Learned estimates of DFT results for materials that may not exist:

- EuBi2O6 (P-31m): ML-DFT-r2SCAN (remark: probably metallic, and in good metals electrons carry most of the heat) minimum lattice thermal conductivity 0.808 W/(m K)
- Ta4Se9 (Cmcm): ML-r2SCAN+rVV10 (remark: probably metallic, and in good metals electrons carry most of the heat) minimum lattice thermal conductivity 0.445 W/(m K)
- Hf3Mn4V6W9C20 (Cmcm): ML-DFT-r2SCAN (remark: probably metallic, and in good metals electrons carry most of the heat) minimum lattice thermal conductivity 1.78 W/(m K)
- tetragonal Ga₉Hf₄Sb₉Sc₂ (P4/mmm): ML-DFT-r2SCAN (remark: probably metallic, and in good metals electrons carry most of the heat) minimum lattice thermal conductivity 0.610 W/(m K)
- tetragonal Ag₂InS₄Sb (I4̄): ML-DFT-r2SCAN minimum lattice thermal conductivity 0.392 W/(m K)
- ScHfAuZn (Pmm2): ML-DFT-r2SCAN (remark: probably metallic, and in good metals electrons carry most of the heat) minimum lattice thermal conductivity 0.616 W/(m K)
- monoclinic Na₂S₄Ti (C2/m): ML-DFT-r2SCAN minimum lattice thermal conductivity 0.697 W/(m K)
- trigonal Al₂O₆Se (P321): ML-DFT-r2SCAN minimum lattice thermal conductivity 2.59 W/(m K)
- Y3Sn4 (Cmcm): ML-DFT-r2SCAN (remark: probably metallic, and in good metals electrons carry most of the heat) minimum lattice thermal conductivity 0.564 W/(m K)
- tetragonal Al₆La₂Mg₃Y (P4/mmm): ML-DFT-r2SCAN (remark: probably metallic, and in good metals electrons carry most of the heat) minimum lattice thermal conductivity 0.86 W/(m K)
- hexagonal CrPd₂Zr₆ (P6̄2m): ML-DFT-r2SCAN (remark: probably metallic, and in good metals electrons carry most of the heat) minimum lattice thermal conductivity 0.612 W/(m K)
- C9H11GaO2Se (P-1): ML-r2SCAN+rVV10 minimum lattice thermal conductivity 0.730 W/(m K)
- Sc2LiSn6 (Cmmm): ML-DFT-r2SCAN (remark: probably metallic, and in good metals electrons carry most of the heat) minimum lattice thermal conductivity 0.596 W/(m K)
- orthorhombic Hf₁₁Mg (Immm): ML-DFT-r2SCAN (remark: probably metallic, and in good metals electrons carry most of the heat) minimum lattice thermal conductivity 0.552 W/(m K)
- tetragonal MnPt₉Zn₂ (P4/mmm): ML-DFT-r2SCAN (remark: probably metallic, and in good metals electrons carry most of the heat) minimum lattice thermal conductivity 0.786 W/(m K)
- hexagonal Ge₄Ru₈SmZr (P6̄m2): ML-DFT-r2SCAN (remark: probably metallic, and in good metals electrons carry most of the heat) minimum lattice thermal conductivity 0.99 W/(m K)
- FeLaPb2O7 (P4/mmm): ML-DFT-r2SCAN minimum lattice thermal conductivity 1.13 W/(m K)
- trigonal AgY₂Zn₁₆ (P3̄m1): ML-DFT-r2SCAN (remark: probably metallic, and in good metals electrons carry most of the heat) minimum lattice thermal conductivity 0.88 W/(m K)
- monoclinic AgY₂Zn₂ (C2/c): ML-DFT-r2SCAN (remark: probably metallic, and in good metals electrons carry most of the heat) minimum lattice thermal conductivity 0.561 W/(m K)
- rhombohedral GaGe₄Sc₃ (R3̄m): ML-DFT-r2SCAN (remark: probably metallic, and in good metals electrons carry most of the heat) minimum lattice thermal conductivity 0.86 W/(m K)
- orthorhombic Hf₅Ru₆Zn (Immm): ML-DFT-r2SCAN (remark: probably metallic, and in good metals electrons carry most of the heat) minimum lattice thermal conductivity 0.90 W/(m K)
- hexagonal C₂GeSc₄Sn (P6̄m2): ML-DFT-r2SCAN (remark: probably metallic, and in good metals electrons carry most of the heat) minimum lattice thermal conductivity 1.20 W/(m K)
- hexagonal FeIrLa (P6̄2m): ML-DFT-r2SCAN (remark: probably metallic, and in good metals electrons carry most of the heat) minimum lattice thermal conductivity 0.544 W/(m K)
- hexagonal PdPt₂Si₃Zn₃ (P6̄2m): ML-DFT-r2SCAN (remark: probably metallic, and in good metals electrons carry most of the heat) minimum lattice thermal conductivity 0.804 W/(m K)